{"compound": "R-3m Bi2Te3(0001) on Pnma MgB4(100)", "method": "ML-r²SCAN+rVV10 with HSE06 band edges", "conduction band discontinuity ΔEc (positive if higher in the film) [eV]": -1.91}